Estimates, from a fitted model

Columns: ML-estimated volume per atom [Å³]; ML-estimated enthalpy of formation from the elements [eV/atom]; ML-estimated rigidity modulus [GPa]; ML-estimated polycrystalline bulk modulus [GPa]; ML-estimated total thermal conductivity [W m⁻¹ K⁻¹]
H15AlO5Cl3 | 11.32 -1.01 7.4 13.1 1.87
Sr2HoFePO3 [P4/nmm, tetragonal] | 16.35 -2.65 53 93 2.06
KDy2Cu3S5 [Cmcm, orthorhombic] | 20.2 -1.43 32 63 1.15
ZrS3O8 | 14.41 -1.88 18 24.1 2.50
H4RhNF4 | 8.99 -1.30 19 34.2 2.31
Nb9H8Cl3FO2 | 12.17 -0.96 50 100 11.4
Co3Os2 [Pbcn] | 12.12 0.06 140 294 33.3
Pt2GeH16Br2C6 | 11.39 -0.18 6.9 13.8 1.70